Output of a DFT surrogate for possibly hypothetical materials

compound	symmetry	functional	static dielectric constant κ
GaSb₇(PO₄)₈	Cm	ML-HSE	17
Li₁₀B₁₄O₂₅Cl₂	F23	ML-r²SCAN	8
GaN₂	C2/m	ML-r²SCAN	11
SiOF₂	C2/m	ML-r2SCAN+U+rVV10 and HSE06	3.6
YSiP₅	P1	ML-r²SCAN	15
Al₂In₂Ga₂O₉	P2₁	ML-r2SCAN+rVV10	11
C₁₄H₂₀CaO₂	Fdd2	ML-r²SCAN	3.8
MgWO4	C2/c	ML-r²SCAN	12
Cs₂Hg₃Se₄	P6₅22	ML-r2SCAN and r2SCAN+rVV10	13
chalcopyrite AgAlTe₂	-	ML-r2SCAN and r2SCAN+rVV10	9
RaB₂Se₄	Cccm	ML-r2SCAN and r2SCAN+rVV10	8
CaAl₂ThO₆	R32	ML-r2SCAN+U, with HSE06's ε∞	26
Ca₃Al₄B₂PbO₁₃	P1̄	ML-r2SCANh	9
MgSiO3	C2/c	ML-r2SCANh	7
LiTmSe₂	R3̄m	ML-r2SCAN and r2SCAN+rVV10	18
La3InSe6	Cmc21	ML-r2SCAN+rVV10	14